# Predictions of a model fitted to DFT for possibly hypothetical materials (not calculations)

With ML-r²SCAN+rVV10 with HSE06 band edges, we obtain for cubic YPd3(110) deposited on orthorhombic CrSBr(001) (remark: this method failed a lab check) an electron injection barrier of 0.32 eV.